To the reader: each result here is what a machine-learned model estimates the named functional would give, not a calculation or measurement. Some random noise has been added.

The short answer is that the ML-predicted DFT-r2SCAN dopant segregation energy (positive if the dopant prefers the semiconductor interior to every interface site) for one W atom in an interstitial position at the interface of SiGe(100) with an overlayer of amorphous Si₀.₆Ca₀.₄O₁.₁₆N₀.₂₉ (remark: an idealized interface; a learned potential made the glass) is about -0.3 eV.
The ML-predicted DFT-r2SCAN prediction for the segregation energy of Os on Ge(111) with one Au atom in an interstitial position at the interface (remark: an idealized interface) is -2.1 eV.
If you need the bulk-to-interface segregation energy for Bi on a host lattice site at the interface between amorphous Hf₀.₇Al₀.₃O₁.₅₉N₀.₁₈ and SiGe(100) (remark: an idealized interface; a learned potential made the glass), ML-predicted DFT-r2SCAN gives -0.2 eV.
Q: What is the ML-predicted DFT-r2SCAN dopant segregation energy (positive if the dopant prefers the semiconductor interior to every interface site) for Te at a site normally held by Si where Ta₅B₆ (relaxed from COD 1511648) meets Si(110) (remark: an idealized interface)? A: about -2.1 eV.
For reference, the ML-predicted DFT-r2SCAN segregation energy per atom (most stable interface position minus a position inside the semiconductor) for the amorphous La₂O₃/Si(100) heterointerface hosting an interstitial Pd atom (remark: an idealized interface; a learned potential made the glass) is about -0.4 eV.
The predicted interface segregation energy for an interstitial C atom at the interface that Si(100) forms with amorphous Ta₀.₉Nb₀.₁O₂.₅ (remark: an idealized interface; a learned potential made the glass), using ML-predicted DFT-r2SCAN, is -0.2 eV.
Turning to one Cr atom in an interstitial position at the amorphous TiZrO₄/Ge(100) interface (remark: an idealized interface; a learned potential made the glass), the ML-predicted DFT-r2SCAN interface segregation energy (lowest-energy interface site minus semiconductor bulk site) amounts to -1.9 eV.
Note on Bi occupying one Si site at the Si(100) face beneath a layer of amorphous Hf₀.₅Zr₀.₅O₁.₄₅N₀.₃₆ (remark: an idealized interface; a learned potential made the glass): segregation energy (minimum dopant energy over interface sites minus its energy within the semiconductor) with ML-predicted DFT-r2SCAN is about -0.9 eV.
This section concerns interstitial Pd located at the Si(111)/Ni₂B boundary (remark: an idealized interface), whose minimum segregation energy (interface minus semiconductor interior, at the most favourable site) in ML-predicted DFT-r2SCAN is -2.0 eV.
Question: For the S-on-Si substitution where PtSn₄ meets Si(110) (remark: an idealized interface), what is the segregation energy (best interface site versus semiconductor bulk, negative values favour pile-up) in ML-predicted DFT-r2SCAN? Answer: -2.5 eV.
The ML-predicted DFT-r2SCAN number for the segregation energy (minimum dopant energy over interface sites minus its energy within the semiconductor) of N on a host lattice site at the interface of NbSi₂ (CrSi2 type) on Ge(110) (remark: an idealized interface) is -2.29 eV.
If ML-predicted DFT-r2SCAN is used for the Ru interstitial at the interface of OsO₂ on SiGe(100) (remark: an idealized interface), the resulting solute segregation energy (energy with the dopant at its preferred interface site less that with it in the semiconductor) is -0.8 eV.
Going by ML-predicted DFT-r2SCAN, the energy of segregation (dopant at the optimal interface site minus dopant in the semiconductor) for a single Li interstitial at the interface of Ti₅Ge₃ on Ge(100) (remark: an idealized interface) should be about -1.0 eV.
Evaluating the solute segregation energy (energy with the dopant at its preferred interface site less that with it in the semiconductor) for an interface between ScGe and Ge(111) containing a single B interstitial (remark: an idealized interface) with ML-predicted DFT-r2SCAN gives -2.6 eV.
We consider the vanadium interstitial placed at the PdTe (relaxed from COD 1538227)-on-Si(111) interface (remark: an idealized interface), for which the ML-predicted DFT-r2SCAN segregation energy (minimum dopant energy over interface sites minus its energy within the semiconductor) is -1.45 eV.
The table lists the ML-predicted DFT-r2SCAN bulk-to-interface segregation energy for Zn substituting for Ge at the Ge(111) face beneath a layer of GdSi₂ (ThSi2 type) (remark: an idealized interface) as -0.89 eV.
